Formula  Symmetry  Theory  Remark  Result
C18H12Cl2O4  P2_1/c  ML-r2SCAN+rVV10 shifted to the HSE06 gap  -  refractive index in the long-wavelength limit 1.90
V2FeSi2  Immm  ML-r²SCAN  -  elastic stiffness constant C12 141 GPa
Cd1 Sn3 Sr1  I4mm  ML-r²SCAN  -  imaginary part of the dielectric constant due to interband transitions at 1.5 eV 16.3
Bi1 Mg1 Pd6  P4/mmm  ML-r²SCAN  -  elastic stiffness constant C33 176 GPa
Cs4 Hg10 Pt3  I4/mmm  ML-r²SCAN  -  ρ 9.2 g cm⁻³
Ca4Tc4Se3O9  P21  ML-r2SCAN and HSE06  -  sum of infrared (IR) band intensities 18737 km/mol
Co4 Ni1 Rh2  C2/m  ML-r²SCAN  -  mean imaginary part of the interband dielectric function from 800 to 2500 nm 54.2
Er2O2(GeN2)  Cc  ML-r²SCAN  -  TD derived from the average phonon frequency 685 K
Al1 Ge4 In1 Yb2  P6_3/mmc  ML-r²SCAN  -  ε″(633 nm) 18.4
potassium trivanadate (KV3O8)  P2_1/m  ML-r²SCAN  -  elastic stiffness constant C66 27.1 GPa
Au1 Li1 Zn1  F-43m  ML-r²SCAN  -  plasmonic FOM (−Re ε/Im ε) at 633 nm 3.47
Mg(0001) in contact with Mo-terminated A15-structured Mo3Si(001)  -  ML-r2SCAN+rVV10  this method failed a lab check  wetting angle 0 °